Estimated by a model fitted to DFT

crystal  functional  remark  W_sep [J m⁻²]
cubic PtSn2(111)/tetragonal Ca4As2O(001)  estimated r²SCAN+rVV10  this method failed a lab check: work of separation  0.83